Predictions of a model fitted to DFT for known or invented materials (not simulated directly):

[ML-r2SCAN shifted to the HSE06 gap] WAcN3 (space group R3c): refractive index at 589 nm (E ⊥ c) = 3.78
[ML-r2SCAN shifted to the HSE06 gap] Y4GeO8 (space group Pnma): birefringence Δn at long wavelengths = 0.037
[ML-r2SCAN] Mn12In (space group I4/mmm): mean sound velocity v_m = 3.09 km/s
[ML-r2SCAN] ReSn2 (space group P42/mnm): maximum plasma energy ħω_p = 3.13 eV
[ML-r2SCAN+rVV10] Sn2SmCsS4 (space group P42/mnm), at 300 kelvin: wavenumber below which vibrational modes carry 50% of the heat current = 34.6 cm-1
[ML-r2SCAN+rVV10 with HSE06 band edges] TaAg3Se3S (space group R3m), tantalum vacancy defect (v_{Ta}), at the allowed chemical potentials that minimize its formation energy (remark: further charges may be stable): E_f(q = 0, E_F = E_VBM) = 2.63 eV
[ML-r2SCAN] Ag6Cu2Ni (space group Fm-3m): D_calc = 10.1 g/cc
[ML-r2SCAN] SiSnO3 (space group P4mm): specific heat at constant volume at 298 K = 0.456 J g⁻¹ K⁻¹